# Neural-network predictions for real and hypothetical materials (not simulated directly)

Formula & Space group & Case & Functional & Result \\
\hline
GaSbO$_3$ & C2/c & temp. 300 K & ML-r2SCAN+U & heat-carrier mean free path (median) 32 nm \\
P$_{26}$H$_{18}$I$_2$N$_2$Pd & P$\bar{1}$ & - & ML-r2SCAN+rVV10 & formation enthalpy with spin-orbit coupling -0.1 eV atom⁻¹ \\
Sr$_2$O(SeO$_4$) & C2/m & (100) facet & ML-r²SCAN & filled surface-state level above E$_v$ 0.15 eV \\
TlCu2NbS4 & P21/c & at 300 K & ML-r²SCAN & constant-volume volumetric heat capacity ρc_v 1.6 MJ/(m³ K) \\